Estimates, from a fitted model

ML-estimated thermal conductivity k [W/(m K)]
BMo₃P₈Rb₃ | 2.9
Sc₀.₁₃Ga₀.₈₇N | 17
F₄Lu₀.₆NaY₀.₄ | 3.4
AlCo₂Sn | 36
Ba₂NdO₆Ta | 2.0
La₀.₉Yb₀.₁AlO₃ | 7.8
CuNdOSe | 2.2
Hg0.9Zn0.1Te | 0.9